Machine-learning estimates, not calculations

With surrogate r2SCAN meta-GGA, we obtain for Pt diffusing interstitially in rutile SnO₂ (1+ charge state) a migration barrier of 0.54 eV.

With estimated r2SCAN meta-GGA, we obtain for the H–vacancy pair moving on the Si sublattice in 3C-SiC (1- charge state) a migration barrier of 4.4 eV.